Estimates, from a fitted model

For each compound: ML-estimated Debye characteristic temperature [K]; ML-estimated highest phonon frequency [wavenumbers]; ML-estimated bulk modulus [GPa]; ML-estimated ΔH_f [eV/atom]
Se2MnGa: 202, 272, 42, -0.8
Cu2Pt3O: 243, 400, 200, -0.30
Sr3Bi2: 164, 134, 34, -1.0
Sr2Mn2CdP2O2: 278, 458, 67, -1.6
Al3Re5: 408, 354, 270, -0.28
Sc5ZnSb3: 320, 281, 78, -0.9
Ta0.96Zr0.04: 261, 201, 200, -0.02
Hf4V7Al: 257, 359, 130, -0.12
cubic LuGaNi [#216]: 266, 234, 100, -0.63
Sb0.06Bi1.94Rh3.5S2: 199, 364, 110, -0.39
hexagonal Fe0.1Re0.9 [#194]: 398, 192, 360, -0.05
Ca3ZnPtO6: 438, 653, 140, -2.4
Sr2Ag3SbO6: 283, 661, 90, -1.7
HfAu0.21Al1.79: 370, 399, 130, -0.51
Ti1.8Nb0.2AlC: 679, 651, 150, -0.73
monoclinic MnZnS3 [#12]: 327, 409, 68, -0.79
BaPd2P2: 263, 320, 66, -0.9
Mn0.8Sn0.2Se0.47Te0.53: 182, 210, 38, -0.56
CePt0.16Ni0.64Bi2: 183, 178, 72, -0.67
MgOsN: 377, 657, 180, -0.30
CuAsRh: 280, 263, 150, -0.33
SrCu2As1.72Sb0.28: 230, 205, 63, -0.59
LuCoSi2: 369, 411, 140, -0.70
hexagonal Ni2SbGa [#194]: 309, 274, 130, -0.37